Surrogate-model predictions

Within ML-predicted r2SCAN+rVV10, the V (110)/OsB₂ (110) interface (remark: this method has passed no lab check, and failed one on pairs that react) is found to have an ideal work of separation (W_sep) of 5.41 J/m2.
P63/mmc Zn(0001) on I41md TaP(103) was studied in ML-predicted r2SCAN+rVV10, where its separation work equals 1.38 J/m2.
Within ML-predicted r2SCAN+rVV10, cubic Rb₂S (110) on tetragonal CuAlSe₂ (110) is found to have a separation work of 0.92 J/m2.
Within ML-predicted r2SCAN+rVV10, the La (001)/NiSi₂ (110) interface (remark: this method has passed no lab check, and failed one on pairs that react) is found to have an ideal work of separation (W_sep) of 2.75 J/m2.
fcc Ag (110) on cubic TaN (100) was studied in ML-predicted r2SCAN+rVV10, where its separation work equals 1.49 J/m2.
Pm-3m RuAl(111) on Fd-3m PrPt2(111) was studied in ML-predicted r2SCAN+rVV10, where its separation work equals 4.14 J/m2.
aragonite-type NdBO₃ (011) on orthorhombic SiS₂ (100) was studied in ML-predicted r2SCAN+rVV10, where its separation work equals 0.28 J/m2.
Within ML-predicted r2SCAN+rVV10, orthorhombic CaTi₂O₄ (001) on hexagonal TiB₂ (0001) is found to have a separation work of 3.12 J/m2.
cubic BP (110) on cubic Li₃Sb (111) was studied in ML-predicted r2SCAN+rVV10, where its separation work equals 0.79 J/m2.
P6/mmm AlB2(0001) on I-4 ZnGa2S4(100) was studied in ML-predicted r2SCAN+rVV10 (remark: this method failed a lab check: work of separation), where its separation work equals 0.86 J/m2.
Within ML-predicted r2SCAN+rVV10, orthorhombic W₂C (101) on tetragonal FePt (101) is found to have a separation work of 3.82 J/m2.
Within ML-predicted r2SCAN+rVV10, tetragonal WSi₂ (001) on bcc Na (100) is found to have a separation work of 1.54 J/m2.